Surrogate-model predictions

{"formula": "α-quartz SiO2", "case": "Sn_Si substitution paired with Te in place of one O atom", "xc": "ML-predicted HSE06", "remark": "shallow levels aren't counted", "+1/0 level below the conduction band minimum [eV]": 5.61}